Properties predicted by machine learning for possibly hypothetical materials (not simulated directly).

[ML-r2SCAN] a-Al2O3–crystalline NbRh interface, with 4.5 O/nm² at the interface (remark: a learned potential made the glass; this method failed a lab check): effective gate work function φ_m,eff = 4.59 eV
[an ML model of a dielectric-dependent hybrid with spin–orbit coupling] KNbO3/PbZr0.75Sn0.25O3 on a (001) SrHfO3 substrate (remark: this method failed a lab check): valence band offset of KNbO3 with respect to PbZr0.75Sn0.25O3 = -0.44 eV
[ML-r2SCAN+rVV10] Al2MgSiP4 [P-42m], 300 K: lattice thermal conductivity κ_l in the absence of isotopic disorder = 43 W m⁻¹ K⁻¹
[ML-r2SCAN+rVV10 with HSE06 band edges] monolayer BiOCl on WSi2(110) (remark: this method failed a lab check): electron injection barrier = -0.42 eV
[ML-r2SCAN+rVV10 with HSE06 band edges] ordered Mg0.5Cd0.5CaTe2 [I-42m], missing Cd atom (v_Cd), under the most favorable growth conditions for the defect (remark: further charges may be stable): energy of defect formation with the Fermi level at the gap centre = 1.44 eV
[ML-HSE06] Al12Si12BN29 [P4/mmm]: high-frequency relative permittivity = 4.30
[ML-HSE06] RuHfBa2O6 [Fm-3m]: estimated energy gap = 1.11 eV
[ML-r2SCAN+U+rVV10] V3H7Cl [P3m1]: unscreened plasma frequency = 1.50 eV
[ML-HSE06] (11-1)-oriented Tl2Se3 surface [C2/c], from the bulk band edges: IP = 4.82 eV
[ML-r2SCAN+U] C3H3LiMnO6 [P213], (210) surface, from the bulk band edges: IP = 5.99 eV
[ML-r2SCAN+rVV10] P63/mmc Ho(0001) on Pnma CoB(210) (remark: this method failed a lab check): work of separation = 4.07 J m-2
[ML-r2SCAN+rVV10 with HSE06 band edges] CuAu(101)/ThO2(110) stack: electron injection barrier = 3.58 eV
[ML-r2SCAN] amorphous PbHfScOx (Pb:Hf:Sc = 59:37:4) (remark: a learned potential made the glass): static k value = 21.1
[ML-HSE06 with spin–orbit coupling] AlGaAs (Al content 6.25%)/AlAsSb (Sb content 6.25%) on a (001) InP substrate (remark: this method failed a lab check): conduction band offset of AlAs0.9375Sb0.0625 with respect to Al0.0625Ga0.9375As = 0.35 eV
[ML-r2SCAN] Mg3ScO4 [C2/c]: enthalpy of formation = -2.98 eV/atom
[ML-r2SCAN] (210)-oriented OsPdV2 surface [Fm-3m]: vacuum work function = 4.28 eV
[ML-r2SCAN+rVV10] amorphous LaAlHfOx (La:Al:Hf = 58:22:20) (remark: a learned potential made the glass): material density = 6.36 g/cm³
[ML-r2SCAN] TaAl6V2In3H6Pd36 [P-4m2]: enthalpy of formation = -0.49 eV/atom
[ML-r2SCAN+rVV10 with HSE06 band edges] ordered Sr3BiAs0.5P0.5 [Pmmm], N incorporated on the Bi sublattice (N_Bi), under the most favorable growth conditions for the defect (remark: further charges may be stable): energy of defect formation with the Fermi level at the gap centre = 2.22 eV
[ML-HSE06] Ga2Ba3O7 [I4/mmm]: estimated energy gap = 0.00 eV
[ML-HSE06 with spin–orbit coupling] Cd0.9375Mg0.0625S0.5Se0.5/Hg0.25Mg0.75S0.625Te0.375 on a (001) MgSe0.8125Te0.1875 substrate (remark: this method failed a lab check): valence band offset of Cd0.9375Mg0.0625S0.5Se0.5 with respect to Hg0.25Mg0.75S0.625Te0.375 = -0.38 eV
[ML-r2SCAN+rVV10 with HSE06 band edges] Hf(0001) on Li3PO4(010) (lithiophosphate structure): electron injection barrier = 3.13 eV
[ML-r2SCAN] Si [I4_1/amd], Sc in dilute solid solution: solution enthalpy referenced to the pure solute element = -0.14 eV
[ML-r2SCAN] Na2MgInF7 [C2/c], neutral Mg vacancy, Mg-rich: formation energy E_f = 13.64 eV